Estimates, from a fitted model

For each compound: ML-estimated modulus of compression [GPa]; ML-estimated formation enthalpy [eV atom⁻¹]; ML-estimated highest zone-centre phonon frequency [cm-1]; ML-estimated Debye temperature [K]; ML-estimated thermal conductivity [W/(cm K)]
SiNiO3 141, -2.4, 1000, 663, 0.071
Bi0.5Sb0.5 37.0, -0.03, 120, 154, 0.105
Ti2BiPO8 111, -2.7, 1100, 435, 0.0184
Na(FeSi3)4 141, -0.24, 480, 647, 0.097
VZn4 97, -0.07, 270, 334, 0.321
Al3O2 130, -2.2, 590, 695, 0.082
CsCuF3 30.2, -2.4, 520, 228, 0.0128
Zr2Y2O7 167, -3.8, 780, 582, 0.0221
Mo2P 248, -0.45, 430, 443, 0.159
Ni3Nb2S8 36.4, -0.8, 450, 297, 0.0347
CaCs2Ge2O8Sn 64, -2.3, 870, 339, 0.0162
LiKNdTaS5 (#129) 36.5, -1.7, 450, 236, 0.0100
Ni2Mo3B0.74N0.26 303, -0.21, 600, 484, 0.169
HfScNi2Sn2 115, -0.70, 250, 354, 0.060
SeP3O9 (#56) 29.8, -1.9, 1300, 375, 0.0299
FeN3 65, 0.48, 1700, 447, 0.129